Machine-learning estimates, not calculations

At the surrogate HSE06 level, Ga in place of one Si atom next to a N interstitial in alpha-quartz SiO2 shows a E_B (neutral) of 3.05 eV.
According to ML-predicted HSE06, a vanadium interstitial paired with a Te atom occupying an O lattice site in HfO2 (space group No. 29) (remark: shallow levels aren't counted) has a transition level below conduction band (+1/0) of 1.86 eV.
At the ML-estimated HSE06 level, the Cl_C-O_C complex in 4H-SiC (remark: shallow levels aren't counted) shows a +1/0 charge-state transition energy above the VBM of 2.56 eV.
According to ML-HSE06, a Te_O substitution beside Sc substituting for In in InGaZnO4 (space group P2/m) (an ordered alloy) (remark: shallow levels aren't counted) has an energy of the +2/0 transition above the valence band top of 1.27 eV.
According to surrogate HSE06, P on N's site next to interstitial O in wurtzite GaN (remark: shallow levels aren't counted) has a +2/0 charge-state transition energy above the VBM of 0.98 eV.
At the ML-estimated HSE06 level, the Li_Ge-V_O pair in rutile GeO2 (remark: shallow levels aren't counted) shows a +1/0 thermodynamic level (from VBM) of 0.71 eV.
According to ML-estimated HSE06, a Be atom at an interstitial site paired with a Si interstitial in silicon has a pair binding energy (Be_i(0) + Si_i(+2) → Be_i–Si_i(+2)) of 1.7 eV.
According to ML-predicted HSE06, La on Al's site next to Sn on Al's site in alpha-Al2O3 (space group R-3c) (remark: shallow levels aren't counted) has a E(-1/-2) − E_VBM of 8.08 eV.